# Learned estimates of DFT results for known or invented materials (not first-principles results)

Calculations on In0.0625Al0.9375As0.625Sb0.375/Al0.8125Ga0.1875Sb on InAs(001) with ML-HSE06 + spin-orbit coupling (remark: this method failed a lab check) yield a VBO (first layer − the second layer) of -0.29 eV.
Calculations on In0.5Ga0.5As0.0625Sb0.9375/InAs0.5625Sb0.4375 on InSb(110) with ML-HSE06 + spin-orbit coupling (remark: this method failed a lab check) yield a VBO (first layer − the second layer) of 0.21 eV.